La(111) on PtSi(111) (MnP structure)
functional: ML-r2SCAN+rVV10
remark: this method failed a lab check
separation work: 3.28 J m-2

cadmium(0001)/magnesium fluoride (101) stack
functional: ML-r2SCAN+rVV10
remark: this method failed a lab check
separation work: 0.35 J m-2